{"compound": "interface of SrSnO3 with PbHfO3 on BaZrO3(001)", "method": "an ML model of a dielectric-dependent hybrid + SOC", "remark": "this method failed a lab check", "hole barrier from the first layer into the second [eV]": -1.15}
{"compound": "interface of β-Ga0.5Al1.5O3 with β-Ga1.5In0.5O3 on β-Al1.5Ga0.5O3(010)", "method": "an ML model of a dielectric-dependent hybrid + SOC", "remark": "this method failed a lab check", "hole barrier from the first layer into the second [eV]": -0.30}
{"compound": "interface of Bi0.5La0.5InO3 with LaIn0.75Sc0.25O3 on NdScO3(001)", "method": "an ML model of a dielectric-dependent hybrid + SOC", "remark": "this method failed a lab check", "hole barrier from the first layer into the second [eV]": 0.60}
{"compound": "β-AlGaO3/β-Al0.25In0.25Ga1.5O3 on β-Al1.25Ga0.75O3(001)", "method": "an ML model of a dielectric-dependent hybrid + SOC", "remark": "this method failed a lab check", "hole barrier from the first layer into the second [eV]": -0.20}
{"compound": "interface of β-Ga1.5In0.5O3 with β-Al0.75In0.5Ga0.75O3 on β-Ga2O3(010)", "method": "an ML model of a dielectric-dependent hybrid + SOC", "remark": "this method failed a lab check", "hole barrier from the first layer into the second [eV]": 0.00}
{"compound": "CaTiO3/BaTi0.5Ge0.5O3 on NaNbO3(001)", "method": "an ML model of a dielectric-dependent hybrid + SOC", "remark": "this method failed a lab check", "hole barrier from the first layer into the second [eV]": -0.06}
{"compound": "KTa0.25Sb0.75O3/SrHfO3 on KTaO3(001)", "method": "an ML model of a dielectric-dependent hybrid + SOC", "remark": "this method failed a lab check", "hole barrier from the first layer into the second [eV]": -0.24}
{"compound": "β-Al0.25In0.5Ga1.25O3/β-Ga2O3 on β-Ga2O3(−201)", "method": "an ML model of a dielectric-dependent hybrid + SOC", "remark": "this method failed a lab check", "hole barrier from the first layer into the second [eV]": 0.37}
{"compound": "interface of BaHf0.25Zr0.75O3 with Pb0.5Sr0.5HfO3 on PbZrO3(001)", "method": "an ML model of a dielectric-dependent hybrid + SOC", "remark": "this method failed a lab check", "hole barrier from the first layer into the second [eV]": -1.08}
{"compound": "interface of PbTiO3 with AgTaO3 on LaGaO3(001)", "method": "an ML model of a dielectric-dependent hybrid + SOC", "remark": "this method failed a lab check", "hole barrier from the first layer into the second [eV]": 0.54}
{"compound": "interface of LaSc0.25Al0.75O3 with AgSbO3 on KTaO3(001)", "method": "an ML model of a dielectric-dependent hybrid + SOC", "remark": "this method failed a lab check", "hole barrier from the first layer into the second [eV]": -0.65}
{"compound": "interface of SrTiO3 with CaSn0.5Hf0.5O3 on Ba0.5Sr0.5Zr0.75Ti0.25O3(001)", "method": "an ML model of a dielectric-dependent hybrid + SOC", "remark": "this method failed a lab check", "hole barrier from the first layer into the second [eV]": 1.07}
{"compound": "Ba0.5Ca0.5HfO3/KTaO3 on LaGaO3(001)", "method": "an ML model of a dielectric-dependent hybrid + SOC", "remark": "this method failed a lab check", "hole barrier from the first layer into the second [eV]": 0.02}
{"compound": "interface of β-Ga0.75Al1.25O3 with β-Al1.25In0.25Ga0.5O3 on β-Al0.25In0.25Ga1.5O3(−201)", "method": "an ML model of a dielectric-dependent hybrid + SOC", "remark": "this method failed a lab check", "hole barrier from the first layer into the second [eV]": -0.11}
{"compound": "interface of Pb0.5Sr0.5TiO3 with NaSbO3 on CaZr0.75Ti0.25O3(001)", "method": "an ML model of a dielectric-dependent hybrid + SOC", "remark": "this method failed a lab check", "hole barrier from the first layer into the second [eV]": 1.77}
{"compound": "LaAl0.25Sc0.75O3/CaHfO3 on CaZrO3(001)", "method": "an ML model of a dielectric-dependent hybrid + SOC", "remark": "this method failed a lab check", "hole barrier from the first layer into the second [eV]": 0.51}
{"compound": "interface of β-Al1.25In0.5Ga0.25O3 with β-Ga2O3 on β-Al0.75In0.25GaO3(010)", "method": "an ML model of a dielectric-dependent hybrid + SOC", "remark": "this method failed a lab check", "hole barrier from the first layer into the second [eV]": -0.14}
{"compound": "interface of Ca0.5Sr0.5HfO3 with PbSnO3 on Sr0.5Pb0.5HfO3(001)", "method": "an ML model of a dielectric-dependent hybrid + SOC", "remark": "this method failed a lab check", "hole barrier from the first layer into the second [eV]": -0.98}
{"compound": "interface of PbTiO3 with KNbO3 on Sr0.5Ca0.5Zr0.75Ti0.25O3(001)", "method": "an ML model of a dielectric-dependent hybrid + SOC", "remark": "this method failed a lab check", "hole barrier from the first layer into the second [eV]": 0.93}
{"compound": "interface of β-AlGa0.75In0.25O3 with β-Al0.75In0.5Ga0.75O3 on β-Al0.25Ga1.75O3(001)", "method": "an ML model of a dielectric-dependent hybrid + SOC", "remark": "this method failed a lab check", "hole barrier from the first layer into the second [eV]": -0.28}
{"compound": "La0.5Bi0.5AlO3/Ba0.5Pb0.5ZrO3 on PbHfO3(001)", "method": "an ML model of a dielectric-dependent hybrid + SOC", "remark": "this method failed a lab check", "hole barrier from the first layer into the second [eV]": -0.34}
{"compound": "interface of KNbO3 with SrSn0.25Hf0.75O3 on YInO3(001)", "method": "an ML model of a dielectric-dependent hybrid + SOC", "remark": "this method failed a lab check", "hole barrier from the first layer into the second [eV]": 0.63}
{"compound": "interface of LaInO3 with KTaO3 on KTaO3(001)", "method": "an ML model of a dielectric-dependent hybrid + SOC", "remark": "this method failed a lab check", "hole barrier from the first layer into the second [eV]": 0.29}
{"compound": "interface of β-In0.25Al0.75GaO3 with β-Al1.5In0.25Ga0.25O3 on β-Al0.25In0.25Ga1.5O3(001)", "method": "an ML model of a dielectric-dependent hybrid + SOC", "remark": "this method failed a lab check", "hole barrier from the first layer into the second [eV]": 0.28}
{"compound": "interface of KTaO3 with SrHf0.25Zr0.75O3 on Ba0.5Ca0.5SnO3(001)", "method": "an ML model of a dielectric-dependent hybrid + SOC", "remark": "this method failed a lab check", "hole barrier from the first layer into the second [eV]": 0.39}
{"compound": "interface of LaYO3 with Pb0.5Sr0.5HfO3 on CaSnO3(001)", "method": "an ML model of a dielectric-dependent hybrid + SOC", "remark": "this method failed a lab check", "hole barrier from the first layer into the second [eV]": -0.67}
{"compound": "interface of CaHfO3 with AgTaO3 on CaZr0.5Ge0.5O3(001)", "method": "an ML model of a dielectric-dependent hybrid + SOC", "remark": "this method failed a lab check", "hole barrier from the first layer into the second [eV]": -1.02}
{"compound": "interface of NaSbO3 with BiGa0.25Al0.75O3 on NdGaO3(001)", "method": "an ML model of a dielectric-dependent hybrid + SOC", "remark": "this method failed a lab check", "hole barrier from the first layer into the second [eV]": -1.62}
{"compound": "interface of SrSnO3 with KTaO3 on BaSn0.5Ge0.5O3(001)", "method": "an ML model of a dielectric-dependent hybrid + SOC", "remark": "this method failed a lab check", "hole barrier from the first layer into the second [eV]": -0.48}
{"compound": "β-In0.25Ga1.75O3/β-Al1.25In0.5Ga0.25O3 on β-Al1.25In0.25Ga0.5O3(001)", "method": "an ML model of a dielectric-dependent hybrid + SOC", "remark": "this method failed a lab check", "hole barrier from the first layer into the second [eV]": 0.10}
{"compound": "interface of La0.5Bi0.5Ga0.75Sc0.25O3 with PbSnO3 on GdScO3(001)", "method": "an ML model of a dielectric-dependent hybrid + SOC", "remark": "this method failed a lab check", "hole barrier from the first layer into the second [eV]": 0.09}
{"compound": "interface of SrHfO3 with Ag0.5K0.5NbO3 on SrTiO3(001)", "method": "an ML model of a dielectric-dependent hybrid + SOC", "remark": "this method failed a lab check", "hole barrier from the first layer into the second [eV]": -0.83}